InCu4La in P1, triclinic; ML-r2SCAN meta-GGA; bare plasma frequency ωpl: 2.4 eV
NbTl2LiS4 in Fddd, orthorhombic; ML-r2SCAN and r2SCAN+rVV10; static εr: 18